Estimated by a model fitted to DFT

compound & method & remark & work of separation per unit area [J m-2] \\
\hline
film of Ta$_{2}$C(0001) on Mg$_{3}$Sb$_{2}$(0001) & ML-predicted r2SCAN+rVV10 & this method failed a lab check: work of separation & 2.2 \\
film of CrB(010) on SnO$_{2}$(110) & ML-predicted r2SCAN+rVV10 & this method failed a lab check: work of separation & 2.5 \\
film of Ru$_{5}$Si$_{3}$(110) on Hf$_{5}$Si$_{3}$(10$\bar{1}$0) & ML-predicted r2SCAN+rVV10 & - & 4.9 \\
Pnma NiGe(001) on I41/a CaMoO4(001) & ML-predicted r2SCAN+rVV10 & this method failed a lab check: work of separation & 0.6 \\
film of LaMg$_{3}$(111) on Sr$_{3}$P$_{2}$O$_{8}$(0001) & ML-predicted r2SCAN+rVV10 & this method failed a lab check: work of separation & 1 \\
Fm-3m TaC(100) on Pnma HfSi(110) & ML-predicted r2SCAN+rVV10 & - & 2 \\
film of SnO$_{2}$(110) on cubic CdSe(110) & ML-predicted r2SCAN+rVV10 & - & 0.5 \\
film of KHoS$_{2}$(0001) on Rb$_{2}$Se$_{3}$(110) & ML-predicted r2SCAN+rVV10 & - & 0.5 \\
film of BaHfN$_{2}$(001) on ZnRh$_{2}$O$_{4}$(100) & ML-predicted r2SCAN+rVV10 & - & 2.6 \\
film of Fe$_{4}$N(111) on Tm(0001) & ML-predicted r2SCAN+rVV10 & - & 3.7 \\
film of YSe(100) on TbN(100) & ML-predicted r2SCAN+rVV10 & this method failed a lab check: work of separation & 1.2 \\
film of hexagonal MoTe$_{2}$(0001) on KPrS$_{2}$(10$\bar{1}$4) & ML-predicted r2SCAN+rVV10 & - & 0.3 \\
P63/mmc ZrNi3(0001) on Fd-3m Pd13Te3(111) & ML-predicted r2SCAN+rVV10 & - & 3.6 \\
film of PtCoO$_{2}$(0001) on Y$_{5}$Ge$_{3}$(0001) & ML-predicted r2SCAN+rVV10 & - & 5 \\
P6/mmm NbB2(0001) on R-3m NaInS2(10-14) & ML-predicted r2SCAN+rVV10 & this method failed a lab check: work of separation & 2.5 \\
film of RbYS$_{2}$(0001) on PbS(111) & ML-predicted r2SCAN+rVV10 & - & 0.9 \\